Surrogate-model predictions

{"formula": "C2/c CaGa4O7(100) on Immm Na2PtO2(011)", "xc": "estimated r²SCAN+rVV10", "interface separation energy [J/m2]": 1.3}
{"formula": "CaZrO₃ (010)/KMgF₃ (100) junction", "xc": "estimated r²SCAN+rVV10", "interface separation energy [J/m2]": 2}